This document contains no calculations or measurements, only machine-learned estimates of what each named method would give. Some random noise has been added.

The value we adopt for the surrogate DFT-r2SCAN segregation energy per atom (most stable interface position minus a position inside the semiconductor) of Be on the Si sublattice sitting between the Cd film and the Si (111) surface (remark: an idealized interface) is -1.3 eV.
Modelling B on Ge's site next to interstitial C in zinc-blende SiGe (F-43m, an ordered alloy) with surrogate DFT-HSE06, one finds that the binding energy (neutral pair from neutral constituents, > 0 is attractive) is about 2.1 eV.
The surrogate r2SCAN+rVV10 functional places the work of separation (relaxed, with the impurity staying on whichever surface gives the lower energy) for the W (110)/YF3 (001) interface with Cr at an areal density of 4.6 nm^-2 (remark: this method failed a lab check: a work of adhesion's change between two substrates) at 1.5 J m-2.
Our surrogate DFT-HSE06 estimate of the E_bind (neutral pair from neutral constituents, isolated defects minus complex) for an O vacancy complexed with Be-site In in wurtzite BeO (P6₃mc, No. 186) is about 1.7 eV.
The entry for the nearest-neighbour configuration of a single S adatom and La substituting for Te in single-layer MoTe2 records the surrogate DFT-HSE06 pair binding strength (energy by which the neutral pair lies below its separate neutral constituents) as 2.0 eV.
We report the surrogate DFT-HSE06 binding energy (positive if they attract) (between neutral defects) for Fe_i–Y_C in diamond (carbon) as 6.7 eV.
Entry for an extra W atom between lattice sites at the junction of Nb5Si3 and SiGe (001) (remark: an idealized interface): surrogate DFT-r2SCAN segregation energy = -2.7 eV.
Evaluating the work of separation (relaxed separated slabs minus the joined interface, per unit area, with the impurity on its preferred side) for the Ru (0001)-on-OsO2 (110) interface carrying 13.3 atoms of H per square nanometre (remark: not checked against measurements) with surrogate DFT-r2SCAN gives 0.84 J m-2.
Using surrogate DFT-HSE06, we find that the binding energy (positive if they attract) (between neutral defects) for a Mn–N defect pair (Mn_i–N_O) in cubic yttrium(III) oxide (Ia-3, No. 206) is about 4.3 eV.
With surrogate DFT-r2SCAN, the minimum segregation energy (interface minus semiconductor interior, at the most favourable site) for an interface between amorphous SiO2 and Ge (001) containing interstitial W (remark: an idealized interface; a learned potential made the glass) is -0.27 eV.
For the B_{i}–Ag_{i} complex in diamond cubic Si (Fd-3m), the binding energy (positive if they attract) (between neutral defects) at the surrogate DFT-HSE06 level of theory is 1.6 eV.
Modelling the Ir (111)/corundum-type Al2O3 (01-12) boundary decorated with Mg at a coverage of 0.40 ML (remark: this method failed a lab check: a work of adhesion's change between two substrates) with surrogate r2SCAN+rVV10, one finds that the interfacial work of separation (both surfaces relaxed, impurity retained by the one that binds it more strongly) is about 2.26 J m-2.
The surrogate r2SCAN+rVV10 result for the relaxed work of separation (cost per unit area of detaching the film, with the impurity on the more favourable face) of Ba (110) on MgSiN2 (100) with 8.3e14 atoms/cm² of O between them (remark: this method failed its lab check) is 1.3 J m-2.
The surrogate DFT-r2SCAN number for the best-site segregation energy (interface minus semiconductor interior) of substitutional As at the buried interface of CaGe (CrB type)-covered Si (001) (remark: an idealized interface) is -1.7 eV.
In this work, the binding energy (positive if bound) for neutral defects for interstitial Cl complexed with a Cr-for-Zn substitution (Cl_i–Cr_Zn) in ZnTe at the surrogate DFT-HSE06 level is 2.83 eV.
For the impurity-modified work of separation for Au (111) deposited over Cl at a coverage of 0.83 ML on Ta2Si (112) (remark: not checked against measurements), the surrogate DFT-r2SCAN value is about 0.32 J m-2.
For Si2N2O (110) covered first with F at 5.0 atoms per nm² and then with Pt (001) (remark: not checked against measurements), the relaxed work of separation (impurity left on the energetically preferred surface) at the surrogate DFT-r2SCAN level of theory is 1.3 J m-2.
